Surrogate-model predictions

Compound  Space group  System  Functional  Remark  Result
wurtzite GaN  -  Se–Co complex (Se_N–Co_i)  surrogate HSE06 hybrid DFT  shallow levels aren't counted  transition level (0/2+) above Ev 3.19 eV
diamond-cubic Si  -  Pd interstitial migration, charge state +1  estimated r2SCAN meta-GGA  -  migration barrier 0.29 eV
sapphire (Al2O3)  -  Sn–Zn complex (Sn_Al–Zn_Al)  ML-HSE06 hybrid DFT  -  association energy (Sn_Al^1- + Zn_Al^1- -> (Sn_Al–Zn_Al)^2-, > 0 is attractive) -0.3 eV
monoclinic HfO2  P2_1/c  As–N complex (As_Hf–N_i)  ML-HSE06 hybrid DFT  shallow levels aren't counted  transition level (4-/2-) above Ev 4.15 eV
zincblende GaAs  -  O–Cr complex (O_As–Cr_i)  ML-HSE06 hybrid DFT  shallow levels aren't counted  acceptor level (1-/0) below Ec 0.11 eV
monoclinic ZrO2  -  N interstitial migration, charge state +1  ML-predicted r2SCAN meta-GGA  -  migration barrier 2.32 eV
hexagonal BN  -  N-site C neighboring B-site Cu  estimated HSE06 hybrid DFT  -  association energy (C_N^1- + Cu_B^2- -> (C_N–Cu_B)^3-, > 0 is attractive) -1.89 eV
cubic Y2O3  Ia-3  C–Ca complex (C_Y–Ca_Y)  ML-predicted HSE06 hybrid DFT  -  association energy (C_Y^2+ + Ca_Y^0 -> (C_Y–Ca_Y)^2+, > 0 is attractive) 1.03 eV